Estimates from a network trained on simulations for known or invented materials (not simulated directly):

Q: What does ML-r2SCAN+rVV10 give for C22H18CuSc2N2O18 (P-1)?
A: The hole effective mass mp* is 28.5 m0.

Q: What does ML-r²SCAN give for CrTi23O48 (P1)?
A: The hole effective mass mp* is 20.6 m0.

Task: estimate the ML-r2SCAN+rVV10 result for KAgMg₂Cl₆ (potassium silver magnesium chloride) (No. 15).
Answer: hole effective mass mp* 6.3 m0

Q: What does ML-r²SCAN give for Cs₂RbK₃F₆ (cesium rubidium potassium fluoride) (No. 12)?
A: The hole effective mass mp* is 6.6 m0.

Q: What does ML-r2SCAN+rVV10 give for C₂H₆Br₂SSe (No. 14)?
A: The hole effective mass mp* is 4.0 m0.

Q: What does ML-r²SCAN give for Rb₂AgGaF₆ (rubidium silver gallium fluoride) (No. 225)?
A: The hole effective mass mp* is 3.03 m0.

Task: estimate the ML-r2SCAN+rVV10 result for C₁₂H₃₂Cl₂AgP₄O₈ (No. 2).
Answer: hole effective mass mp* 16.2 m0

Q: What does ML-r2SCAN+rVV10 give for C7H9CuIN (C2/c)?
A: The hole effective mass mp* is 6.3 m0.